Machine-learning estimates for materials that may not exist

monoclinic HgBaF<sub>4</sub> [C2/c] by ML-DFT (r2SCAN) → energy offset of the second conduction band from the first 1.5 eV
monoclinic FeSr<sub>20</sub>Ge<sub>10</sub>N<sub>8</sub>O [C2/m] by ML-r2SCAN+rVV10 → T<sub>vis</sub> of a 10 nm film 46 %